Machine-learning estimates, not calculations

The Cl-B pair (Cl_Si–B_C) in 4H-SiC (P6₃mc, no. 186) was studied in ML-predicted HSE06 (remark: shallow levels aren't counted), where its (1+/0) CTL above the VBM equals 1.88 eV.

The Mn-C pair (Mnᵢ–Cᵢ) in diamond cubic Si was studied in estimated HSE06, where its pair binding energy for Fermi level at the valence band maximum (isolated defects minus complex) equals 1.4 eV.

Within ML-predicted HSE06, the Sb-Al pair (Sb_Zr–Al_Zr) in monoclinic ZrO₂ (remark: shallow levels aren't counted) is found to have a (0/2-) CTL above the VBM of 3.69 eV.

Within estimated r²SCAN, As migration by the interstitial mechanism in In2O3 (Ia-3) (bixbyite, charge -1) is found to have a migration barrier of 1.32 eV.

Within ML-estimated HSE06, the F-Al pair (F_S–Al_W) in 2H-WS₂ is found to have a pair binding energy for neutral defects (isolated defects minus complex) of 2.13 eV.

The Li-Cl pair (Li_Ga–Cl_O) in beta-Ga₂O₃ (C2/m, no. 12) was studied in estimated HSE06, where its pair binding energy for (Cl_O-Li_Ga)²⁺ from Cl_O¹⁺ + Li_Ga¹⁺ (isolated defects minus complex) equals 0.79 eV.

Within ML-predicted HSE06, the P-Hf pair (Pᵢ–Hf_In) in cubic InP (F4̄3m, no. 216) is found to have a pair binding energy for (Hf_In-Pᵢ)²⁺ from Hf_In¹⁺ + Pᵢ¹⁺ (isolated defects minus complex) of -0.03 eV.

Within surrogate HSE06, the Cu-Li pair (Cuᵢ–Li_Hf) in monoclinic HfO₂ (P2₁/c, no. 14) is found to have a pair binding energy for (Li_Hf-Cuᵢ)¹⁺ from Li_Hf¹⁻ + Cuᵢ²⁺ (isolated defects minus complex) of 1.82 eV.

A defect pair of interstitial vanadium and a N monovacancy in wurtzite GaN was studied in estimated HSE06 (remark: shallow levels aren't counted), where its (1+/0) CTL above the VBM equals 2.56 eV.

Diffusion of the Be_N-V_N complex in rock-salt ZrN (Fm3̄m, no. 225) was studied in ML-r²SCAN, where its migration barrier equals 3.68 eV.

Within estimated HSE06, K on Sr's site next to Li on Sr's site in tetragonal SrTiO3 (I4/mcm) (remark: shallow levels aren't counted) is found to have a (1-/2-) CTL above the VBM of 0.47 eV.

Within ML-estimated HSE06, Zn on Ge's site next to a vacancy of Ge in diamond-cubic Ge (Fd-3m) is found to have a pair binding energy for neutral defects (isolated defects minus complex) of 1.34 eV.

Within estimated HSE06, the Ni-Be pair (Niᵢ–Beᵢ) in A-type La₂O₃ (remark: shallow levels aren't counted) is found to have a (3+/2+) CTL above the VBM of 2.48 eV.

Within ML-HSE06, Snᵢ migration in θ-Al₂O₃ (C2/m, no. 12) (q=+2) is found to have a migration barrier of 1.32 eV.

Within estimated HSE06, the Re-Mg pair (Re_W–Mg_W) in 2H-WSe₂ (P6₃/mmc, no. 194) is found to have a pair binding energy for (Mg_W-Re_W)⁰ from Mg_W¹⁻ + Re_W¹⁺ (isolated defects minus complex) of 0.65 eV.

Within ML-HSE06, Ge on Al's site next to W on Al's site in wurtzite AlN (P63mc) is found to have a pair binding energy for neutral defects (isolated defects minus complex) of 1.1 eV.